Surrogate-model predictions

When a complex of interstitial Na and the P_O substitutional defect at nearest-neighbour separation in polar orthorhombic HfO2 is calculated with ML-predicted HSE06 (remark: shallow levels aren't counted), the +2/0 charge-state transition energy above the VBM is 2.45 eV.